Surrogate-model predictions

[estimated r2SCAN+rVV10] hexagonal Ti₂AlN(0001) on hexagonal V₂GaC(0001): interfacial work of separation = 5.9 J m⁻²
[estimated r2SCAN+rVV10] orthorhombic ZrGe(010) on cubic K₂S(110) (remark: this method failed a lab check: work of separation): interfacial work of separation = 1.2 J m⁻²
[estimated r2SCAN+rVV10] cubic ThRh₃(100) on cubic Pd(110): interfacial work of separation = 4.2 J m⁻²
[estimated r2SCAN+rVV10] tetragonal FePt(001) on cubic ThTe(111): interfacial work of separation = 3.4 J m⁻²
[estimated r2SCAN+rVV10] hexagonal VB₂(101̄2) on cubic TaRuSb(110) (remark: this method failed a lab check: work of separation): interfacial work of separation = 3.9 J m⁻²
[estimated r2SCAN+rVV10] cubic MgPd(111) on rhombohedral Ga₂O₃(0001) (remark: this method failed a lab check: work of separation): interfacial work of separation = 2.6 J m⁻²
[estimated r2SCAN+rVV10] cubic HgPo(110) on tetragonal Ni₃P(110): interfacial work of separation = 1.7 J m⁻²
[estimated r2SCAN+rVV10] Ba(110) on HfN(001) (rock salt structure) (remark: this method has passed no lab check, and failed one on pairs that react): interfacial work of separation = 1 J m⁻²